ML-DFT (r2SCAN) predicts that WMn2Sn5 (Cmmm) has a bulk modulus K of 75 GPa.
ML-DFT (r2SCAN) gives a Zr3Zn8Be(01-12) slab (R3m, rhombohedral) a surface energy σ of 1.6 J/m2.
ML-DFT (r2SCAN) gives Bi8S11 (Cmcm, orthorhombic) a formation enthalpy of -0.4 eV/atom.
ML-DFT (r2SCAN) predicts that MgCr2GeB4 (Pmmm, orthorhombic) has an estimated E_g of 0.0 eV.
ML-r²SCAN+U predicts that Ni2Co(SeO3)3 (P-1) has a bulk modulus K of 68 GPa.
ML-DFT (r2SCAN) predicts that a neutral vacant C site (VC) in H6C8N (P2_1/c, monoclinic) (C-rich conditions) has a defect formation energy of 0.1 eV.
ML-r²SCAN+rVV10 gives amorphous W91La7Zr2 oxynitride with 67% N (remark: a learned potential made the glass) a formation energy of -1.2 eV/atom.
ML-r²SCAN with HSE06 band edges predicts that a Pt3Si contact to diamond (110) (remark: this method failed a lab check) has an n-type SBH of 4.3 eV.
ML-DFT (r2SCAN) predicts that crystalline Mo3AlC4 on amorphous Al2O3 (remark: a learned potential made the glass; this method failed a lab check) has an effective work function (EWF) of 3.9 eV.
ML-r²SCAN+U predicts that Zn2Ni(SeO3)3 (P-1) (remark: without LO-TO splitting) has a maximum zone-center phonon frequency (no LO-TO splitting) of 845 1/cm.
ML-r²SCAN+rVV10 predicts that monolayer phosphorene on ZrSiSe has an unrelaxed work of separation W_sep of 0.3 J/m2.
ML-r²SCAN+rVV10 gives R-3m PtCoO2 (01-12) on Fm-3m PbS (111) (remark: this method failed a lab check) an ideal work of separation of 0.6 J/m2.